Estimates for ideal, clean interfaces

compound & method & remark & interfacial work of separation [J/m²] \\
\hline
tetragonal InGaAs$_{2}$ (001) [zincblende (100)] on top of monoclinic YTaO$_{4}$ (001) & surrogate r2SCAN+rVV10 & - & 0.5 \\
P63/mmc Ho(0001) on Im-3m Ta(110) & surrogate r2SCAN+rVV10 & - & 3.4 \\
Zr (0001)/LaOCl (001) interface & surrogate r2SCAN+rVV10 & this method failed a lab check: a work of adhesion's change between two substrates & 0.9 \\
cubic MgAu (110) on top of P-AuBr (001) & surrogate r2SCAN+rVV10 & this method failed a lab check: work of separation & 0.4 \\
hexagonal WC (11$\bar{2}$0) on top of monoclinic MoO$_{2}$ (10$\bar{1}$) & surrogate r2SCAN+rVV10 & - & 4.7 \\
MoSi2-type TaNi$_{2}$ (110) on top of orthorhombic Ag$_{3}$PSe$_{4}$ (010) & surrogate r2SCAN+rVV10 & this method failed a lab check: work of separation & 2 \\
Pm-3m YZn(100) on I41md TaP(103) & surrogate r2SCAN+rVV10 & - & 3.1 \\
SnSe (100) (Pnma) on top of tetragonal AlInP$_{2}$ (100) [zincblende (110)] & surrogate r2SCAN+rVV10 & - & 0.5 \\